{"compound": "tetragonal V2ZnSi3", "space_group": "No. 123", "system": "V/Zn site exchange, charge: 0", "method": "ML-DFT-r2SCAN", "energy required to interchange two atoms on nearby lattice sites [eV]": 1.6}
{"compound": "orthorhombic SrPd2Bi", "space_group": "No. 33", "system": "Pd/Sr site exchange, charge: 0", "method": "ML-DFT-r2SCAN", "energy required to interchange two atoms on nearby lattice sites [eV]": 2.5}
{"compound": "rhombohedral MgZnTe2", "space_group": "No. 160", "system": "Mg/Zn site exchange, charge: 0", "method": "ML-r2SCAN+rVV10", "energy required to interchange two atoms on nearby lattice sites [eV]": -0.1}
{"compound": "triclinic NiPd7Cu4", "space_group": "No. 2", "system": "Ni/Pd site exchange, charge: 0", "method": "ML-DFT-r2SCAN", "energy required to interchange two atoms on nearby lattice sites [eV]": -0.1}
{"compound": "cubic Ag5Sn24", "space_group": "No. 217", "system": "Sn/Ag site exchange, charge: 0", "method": "ML-DFT-r2SCAN", "energy required to interchange two atoms on nearby lattice sites [eV]": 0.7}
{"compound": "La5FeBiPd", "space_group": "I-4", "system": "Bi and Pd on each other's sites, charge: 0", "method": "ML-DFT-r2SCAN", "energy required to interchange two atoms on nearby lattice sites [eV]": 0.8}
{"compound": "Y2Ir2Zn3", "space_group": "C2/m", "system": "Ir and Zn on each other's sites, charge: 0", "method": "ML-DFT-r2SCAN", "energy required to interchange two atoms on nearby lattice sites [eV]": 0.9}
{"compound": "trigonal Ag3Zn2", "space_group": "No. 164", "system": "Ag/Zn site exchange, charge: 0", "method": "ML-DFT-r2SCAN", "energy required to interchange two atoms on nearby lattice sites [eV]": 0.0}
{"compound": "monoclinic TiIr8", "space_group": "No. 12", "system": "Ti/Ir site exchange, charge: 0", "method": "ML-DFT-r2SCAN", "energy required to interchange two atoms on nearby lattice sites [eV]": 0.4}
{"compound": "orthorhombic SrZn2Si2O7", "space_group": "No. 63", "system": "Si/Zn site exchange, charge: 0", "method": "ML-DFT-r2SCAN", "energy required to interchange two atoms on nearby lattice sites [eV]": 2.3}
{"compound": "triclinic As2Se3 (arsenic(III) selenide)", "space_group": "No. 2", "system": "As/Se site exchange, charge: 0", "method": "ML-r2SCAN+rVV10", "energy required to interchange two atoms on nearby lattice sites [eV]": 1.3}
{"compound": "Li2GeF6", "space_group": "P-31m", "system": "Li and Ge on each other's sites, charge: 0", "method": "ML-DFT-r2SCAN", "energy required to interchange two atoms on nearby lattice sites [eV]": 3.5}
{"compound": "Pt2Au11", "space_group": "I-43m", "system": "Pt and Au on each other's sites, charge: 0", "method": "ML-DFT-r2SCAN", "energy required to interchange two atoms on nearby lattice sites [eV]": 0.1}
{"compound": "monoclinic H6C7F2", "space_group": "No. 14", "system": "H/C site exchange, charge: 0", "method": "ML-DFT-r2SCAN", "energy required to interchange two atoms on nearby lattice sites [eV]": 1.1}
{"compound": "orthorhombic Gd2MoO6", "space_group": "No. 19", "system": "Gd/Mo site exchange, charge: 0", "method": "ML-DFT-r2SCAN", "energy required to interchange two atoms on nearby lattice sites [eV]": 2.8}
{"compound": "hexagonal VNb3S6", "space_group": "No. 182", "system": "V/Nb site exchange, charge: 0", "method": "ML-DFT-r2SCAN", "energy required to interchange two atoms on nearby lattice sites [eV]": 1.3}
{"compound": "cubic Sc2Ge2O7 (scandium digermanate)", "space_group": "No. 227", "system": "Sc/Ge site exchange, charge: 0", "method": "ML-DFT-r2SCAN", "energy required to interchange two atoms on nearby lattice sites [eV]": 3.1}
{"compound": "orthorhombic MnFe2B2", "space_group": "No. 65", "system": "Fe/B site exchange, charge: 0", "method": "ML-DFT-r2SCAN", "energy required to interchange two atoms on nearby lattice sites [eV]": 2.4}
{"compound": "orthorhombic PtS2 (platinum disulphide)", "space_group": "No. 61", "system": "Pt/S site exchange, charge: 0", "method": "ML-r2SCAN+rVV10", "energy required to interchange two atoms on nearby lattice sites [eV]": 3.3}
{"compound": "Y3WN5", "space_group": "Pnma", "system": "W and Y on each other's sites, charge: 0", "method": "ML-DFT-r2SCAN", "energy required to interchange two atoms on nearby lattice sites [eV]": 3.8}
{"compound": "monoclinic Rb2LaNpTe4", "space_group": "No. 10", "system": "La/Te site exchange, charge: 0", "method": "ML-r2SCAN+rVV10", "energy required to interchange two atoms on nearby lattice sites [eV]": 6.6}
{"compound": "hexagonal NiS (nickel sulphide)", "space_group": "No. 191", "system": "S/Ni site exchange, charge: 0", "method": "ML-DFT-r2SCAN", "energy required to interchange two atoms on nearby lattice sites [eV]": 4.4}
{"compound": "monoclinic Zr2Se2S", "space_group": "No. 15", "system": "Zr/Se site exchange, charge: 0", "method": "ML-DFT-r2SCAN", "energy required to interchange two atoms on nearby lattice sites [eV]": 6.7}
{"compound": "RaSrMgP2", "space_group": "Cmc21", "system": "Mg and Ra on each other's sites, charge: 0", "method": "ML-DFT-r2SCAN", "energy required to interchange two atoms on nearby lattice sites [eV]": 2.2}